Formula; Space group; Case; Theory; Remark; Result
Ca2PI; R-3m; -; ML-DFT (r2SCAN); -; r2SCAN-calculated ε_inf 5.4
cubic RbI(100)/cubic CaF2(110) junction; -; -; ML-r²SCAN+rVV10 with HSE06 band edges; -; hole barrier from RbI into CaF2 3.4 eV
MgAl2Se4; Pm; (12-3) surface, from the bulk band edges; ML-r²SCAN+rVV10; -; ionization potential (IP) 5.7 eV
RuTi on a HfSiO4 substrate; -; -; ML-DFT (r2SCAN); a learned potential made the glass; W_sep (unrelaxed) 2.3 J/m2
Mg12Co2Tc21Os; #194; -; ML-DFT (r2SCAN); -; G-modulus 52 GPa
Ca6Sb2Al10O23(O2); #5; -; ML-hybrid DFT (HSE06); -; estimated bandgap energy 3.1 eV
GaHfSe3; #164; (11-28) facet, from the bulk band edges; ML-hybrid DFT (HSE06); -; ionization potential (IP) 5.6 eV
FrCuAl2Se4; #121; (103) facet, from the bulk band edges; ML-DFT (r2SCAN); -; ionization potential (IP) 4.5 eV
clinopyroxene CaNiGe2O6; -; -; ML-DFT (r2SCAN); -; isotopically pure average lattice thermal conductivity at 300 K (r2SCAN, BTE) 6 W m⁻¹ K⁻¹
orthorhombic Sr2PdO3(001) on a trigonal SrMg2N2(0001) substrate; -; -; ML-r²SCAN+rVV10; this method failed a lab check; W_sep 1.1 J/m2
Nd3GaOS5; #62; -; ML-DFT (r2SCAN); -; hole eff. mass 1.1 m0
Co(0001) on BN(110) (zinc blende structure); -; -; ML-r²SCAN+rVV10; this method failed a lab check; W_sep 2.0 J/m2